Approximate values: calculated results with some random noise added.

For the metastable E_c − ε(+2/+1) for the complex formed by a carbon-on-oxygen substitution and a barium-on-hafnium substitution in m-HfO2, the approximate HSE value is about 2.67 eV.
Turning to Ga on Ge's site next to Ga on Ge's site in rutile GeO2 (P42/mnm), the approximate HSE E_bind for (Ga_Ge-Ga_Ge) (q = -2) from Ga_Ge (q = -1) + Ga_Ge (q = -1) (> 0 is attractive) amounts to about -0.87 eV.
The predicted E_c − ε(0/-1) for C on O's site next to S on O's site in alpha-quartz SiO2 (P3221) (remark: C_O–S_O(-1) has rearranged away from the named sites), using approximate HSE, is about 2.79 eV.
Note that the approximate r2SCAN with HSE06 band edges Schottky barrier to the conduction band for Ti3Ir on O-terminated diamond(111) (remark: this method failed its lab check) is about 3.02 eV.
Method: approximate r2SCAN (Ansatz, relaxing); property: segregation energy per defect; structure: a Σ11(113) grain boundary in Cu with Si for its tight atom; value: -0.4 eV.
Turning to the complex formed by a silicon-on-boron substitution and a carbon-on-arsenic substitution in cubic BAs (F-43m), the approximate HSE E_bind for neutral defects (> 0 is attractive) amounts to 3.48 eV.
With approximate HSE, the E_bind for neutral defects (> 0 is attractive) for Pt on Si's site next to Sb on Si's site in diamond cubic Si (Fd-3m) is 1.15 eV.
